Wherever a method is named below, the value is a machine-learned estimate of what it would give, not a calculation or measurement. Some random noise has been added.

Next is a single Li atom replacing Ge as a nearest neighbour of a single Bi atom replacing Ge in germanium, where ML-estimated HSE06 puts the defect-pair binding energy (all species neutral, positive for attraction) at 1.9 eV.
We consider the Rh(111)/Sr2TiO4(001) (K2NiF4 structure) stack with 13.3 atoms of Cl per square nanometre between the layers (remark: this method failed a lab check: a work of adhesion's change between two substrates), for which the ML-estimated r2SCAN+rVV10 relaxed separation work is 1.1 J/m2.
Estimated relaxed film-substrate work of separation for a film of Zn(0001) on HfSi(111) (FeB structure) with S at a coverage of 0.17 ML at the interface (remark: not checked against measurements) (ML-estimated r2SCAN): about 0.58 J/m2.
At the ML-estimated HSE06 level, the pair binding strength (energy by which the neutral pair lies below its separate neutral constituents) for a single Ru interstitial immediately neighbouring a vacancy on the Si sublattice in SiGe, ordered as zinc blende (the real alloy is random) is 3.1 eV.
With ML-estimated HSE06, the complex binding energy (sum of the two neutral formation energies minus that of the neutral pair) for a single S atom replacing Se as a nearest neighbour of the Cl adatom in monolayer WSe2 is about 0.6 eV.
The ML-estimated r2SCAN value of the segregation energy per atom (most stable interface position minus a position inside the semiconductor) for an interface between NiGe and Si(111) containing the Co_i defect (remark: an idealized interface) is about -2.4 eV.
Within ML-estimated HSE06, the pair dissociation energy (energy needed to split the neutral pair into isolated neutral defects) for the As_Y substitutional defect with a single Mn interstitial as its nearest neighbour in bixbyite Y2O3 comes to 2.43 eV.
Based on ML-estimated r2SCAN, the interfacial work of separation (both surfaces relaxed, impurity retained by the one that binds it more strongly) for rock salt-type NaCl(110) covered first with B impurities at 7.3e14 cm⁻² and then with Pb(111) (remark: not checked against measurements) is estimated at about 0.07 J/m2.
The relaxed work of adhesion that ML-estimated r2SCAN+rVV10 assigns to the TiAl(101)/Hf-ended orthorhombic perovskite-type SrHfO3(010) interface with C at a dose of 6.5e14 cm^-2 (remark: this method failed a lab check: a work of adhesion's change between two substrates) is 1.5 J/m2.
This section concerns the first-neighbour pair formed by an interstitial Mn atom and As occupying one Mg site in rock-salt MgO, whose association energy (energy released on pairing, with all species neutral) in ML-estimated HSE06 is about 4.4 eV.
For the neutral complex binding energy for the 1NN complex of one Fe atom in place of a host Ga atom with Te occupying one P site in GaP, the ML-estimated HSE06 value is about 0.6 eV.
What does ML-estimated HSE06 give for the complex binding energy (sum of the two neutral formation energies minus that of the neutral pair) of the nearest-neighbour pair of Ti at a site normally held by Si and an empty Si lattice site in Si2N2O (Cmc21)? 3.0 eV.
In ML-estimated r2SCAN, the interfacial segregation energy associated with Se substituting for Ge at the plane of contact between TiN and Ge(001) (remark: an idealized interface) is about -3.8 eV.
